Estimates for ideal, clean interfaces

When a cubic Al(111)/orthorhombic SiSe2(110) junction is calculated with ML-predicted r2SCAN+rVV10 (remark: this method failed a lab check: work of separation), the work per unit area to separate the interface into two free surfaces is 0.26 J/m². When I4/mcm Mo2B(101) on F-43m SiC(110) is calculated with ML-predicted r2SCAN+rVV10 (remark: this method failed a lab check: work of separation), the work per unit area to separate the interface into two free surfaces is 4.25 J/m².